Surrogate-model predictions

RuAl(100) [Pm-3m]/NbIr<sub>3</sub>(100) [Pm-3m] junction by estimated r2SCAN+rVV10 → work of separation 6.07 J/m²